ML-r²SCAN gives Rb2HfBr6 [C2/c] a hole mass of 2.38 m_e.

ML-r2SCAN+rVV10 predicts that TbAg5Te4 [Immm] has a hole mass of 0.299 m_e.

ML-r²SCAN predicts that KCa2YTe4 [Cmmm] has a hole mass of 0.58 m_e.

ML-r2SCAN+rVV10 gives Ga$_{2}$Zn$_{3}$Te$_{6}$ [C2, monoclinic] a hole mass of 0.51 m_e.